Surrogate-model predictions

surrogate HSE06 gives Sc on Hf's site next to interstitial K in monoclinic HfO2 (P21/c) a binding energy of the pair in charge state +1 of 0.36 eV.
ML-predicted HSE06 predicts that substitutional Br on the N site directly beside an interstitial F atom in wurtzite GaN has a fixed-charge binding energy (q = +1) of 1.34 eV.
surrogate HSE06 predicts that Re at a Hf site paired with Sr in place of one Hf atom in HfZrO4 (Pc) (an ordered alloy) has a charge-conserving binding energy for Re_Hf(+3) + Sr_Hf(-1) → Re_Hf–Sr_Hf(+2) of 0.78 eV.